Learned estimates of DFT results for materials that may not exist (not calculations):

Zn2GaSbPd4 in Pmma, No. 51 by ML-DFT-r2SCAN => least unscreened plasma energy over polarisations 4.65 eV
Ti9CCd2 in P4/mmm, No. 123 by ML-DFT-r2SCAN => least unscreened plasma energy over polarisations 1.77 eV
HfPt5Ge in P4/mmm by ML-DFT-r2SCAN => least unscreened plasma energy over polarisations 2.67 eV
LaIrPdSn2 in P2_1/m, No. 11 by ML-DFT-r2SCAN => least unscreened plasma energy over polarisations 2.69 eV
LaY7Ga2Te4Se2 in P1 by ML-DFT-r2SCAN => least unscreened plasma energy over polarisations 2.54 eV
Bi2Ag3ZnGa4 in P-4m2 by ML-DFT-r2SCAN => least unscreened plasma energy over polarisations 3.80 eV
La2Ni4Ga3Sb in P-4m2, No. 115 by ML-DFT-r2SCAN => least unscreened plasma energy over polarisations 2.29 eV
MgZr2Sb2 in I4/mmm, No. 139 by ML-DFT-r2SCAN => least unscreened plasma energy over polarisations 2.10 eV
SrCo2Si in R-3m, No. 166 by ML-DFT-r2SCAN => least unscreened plasma energy over polarisations 0.72 eV
Ba3Cu2Sb3 in Cmcm, No. 63 by ML-DFT-r2SCAN => least unscreened plasma energy over polarisations 0.80 eV
Ba2Pd6InGe in C2/m by ML-DFT-r2SCAN => least unscreened plasma energy over polarisations 2.59 eV
Sc3Rh2IrPb3 in P-62m by ML-DFT-r2SCAN => least unscreened plasma energy over polarisations 2.79 eV